Properties predicted by machine learning for materials that may not exist.

Li₂SiO₃(100) with a Ta(110) overlayer was studied in ML-r2SCAN+rVV10 with HSE06 band edges, where its electron barrier height equals 2.06 eV.
LiCl(110) with a V(110) overlayer was studied in ML-r2SCAN+rVV10 with HSE06 band edges, where its electron barrier height equals 2.52 eV.
Ni(111) on MgO(110) (rock salt structure) was studied in ML-r2SCAN+rVV10 with HSE06 band edges, where its electron barrier height equals 3.17 eV.
Within ML-r2SCAN+rVV10 with HSE06 band edges, Li₂O(111) with an Ag(001) overlayer is found to have an electron barrier height of 4.77 eV.
Within ML-r2SCAN+rVV10 with HSE06 band edges, MgF₂(110) with a Sb(0001) overlayer is found to have an electron barrier height of 2.87 eV.
Within ML-r2SCAN+rVV10 with HSE06 band edges, Cr(110) on LiNbO3(11−20) (lithium niobate structure) is found to have an electron barrier height of 0.71 eV.
CdF₂(111) with a Rh(001) overlayer was studied in ML-r2SCAN+rVV10 with HSE06 band edges, where its electron barrier height equals 0.76 eV.
Within ML-r2SCAN+rVV10 with HSE06 band edges, CeO₂(110) with a Cr(110) overlayer is found to have an electron barrier height of 0.51 eV.